# ML estimates for possibly hypothetical materials

According to ML-HSE06+SOC, the interface of CdTe with Cd<sub>0.25</sub>Mg<sub>0.75</sub>Te on a (110) CdTe substrate (remark: this method failed a lab check) has a conduction band offset (Cd<sub>0.25</sub>Mg<sub>0.75</sub>Te relative to CdTe) of 0.6 eV.
According to ML-DFT-r2SCAN, the (011) surface of Na2Zn5Ga2SeS7 (F222) (from the bulk band edges) has an ionization energy of 5.5 eV.
According to ML-r2SCAN+rVV10, melt-quenched amorphous GeSiSe (atomic ratio Ge:Si:Se = 44:24:32) (remark: a learned potential made the glass) has a Young's modulus of 56 GPa.
According to ML-DFT-r2SCAN, ZrMoTeO<sub>8</sub> (P6<sub>3</sub>/mcm, no. 193) has a bulk modulus B of 107 GPa.